ML-DFT-r2SCAN predicts that HfRh6Zn (P4/mmm) has an unscreened Drude ħω_p of 4.9 eV. ML-DFT-r2SCAN gives TiW7 (R-3m) an unscreened Drude ħω_p of 5.8 eV. ML-DFT-r2SCAN predicts that Y3Cu7Ag2 (R-3m) has an unscreened Drude ħω_p of 4.0 eV. ML-DFT-r2SCAN gives La2Pt3ZnIn4 (P-4m2) an unscreened Drude ħω_p of 4.3 eV. ML-DFT-r2SCAN predicts that TiAlSiNi3B2 (P6_422) has an unscreened Drude ħω_p of 3.0 eV. ML-r2SCAN+rVV10 gives Mg2In3Bi2 (C2/m) an unscreened Drude ħω_p of 5.0 eV. ML-DFT-r2SCAN predicts that MgAlSi2 (P4/nmm) has an unscreened Drude ħω_p of 6.2 eV. ML-r2SCAN+rVV10 predicts that BaSrBiF2 (I4mm) has an unscreened Drude ħω_p of 4.3 eV. ML-DFT-r2SCAN predicts that HfTi4Ir (F-43m) has an unscreened Drude ħω_p of 2.0 eV. ML-DFT-r2SCAN gives Y4AuPSe2 (P2/m) an unscreened Drude ħω_p of 2.8 eV. ML-DFT-r2SCAN predicts that MgTiIr2 (Pnma) has an unscreened Drude ħω_p of 1.9 eV. ML-DFT-r2SCAN gives Pr3Pd6Sb5 (Pmmn) an unscreened Drude ħω_p of 3.1 eV. ML-DFT-r2SCAN predicts that HfAg5 (C2/m) has an unscreened Drude ħω_p of 4.9 eV. ML-r2SCAN+rVV10 predicts that AgAuTe2 (Immm) has an unscreened Drude ħω_p of 3.7 eV. ML-DFT-r2SCAN predicts that Nb5CuP4N2 (P4/mnc) has an unscreened Drude ħω_p of 3.0 eV. ML-DFT-r2SCAN gives Y3Ga14Ag35Pd14Rh (P-6m2) an unscreened Drude ħω_p of 4.7 eV. ML-DFT-r2SCAN gives Nb3Mn8Ru (P3m1) an unscreened Drude ħω_p of 1.3 eV. ML-DFT-r2SCAN gives SrAu5Zn2 (Immm) an unscreened Drude ħω_p of 5.5 eV. ML-DFT-r2SCAN predicts that Ti5GaW4 (Cmmm) has an unscreened Drude ħω_p of 4.5 eV. ML-DFT-r2SCAN predicts that Ca2MnAl3 (R-3m) has an unscreened Drude ħω_p of 4.0 eV. ML-DFT-r2SCAN gives SrRhCu2 (R-3m) an unscreened Drude ħω_p of 4.2 eV. ML-DFT-r2SCAN gives PdNi4Sn (R3m) an unscreened Drude ħω_p of 4.5 eV. ML-r2SCAN+rVV10 gives Cs4IrH6 (R-3c) an unscreened Drude ħω_p of 1.6 eV. ML-r2SCAN+rVV10 gives BaSr2Au2Sn2 (R-3m) an unscreened Drude ħω_p of 1.8 eV.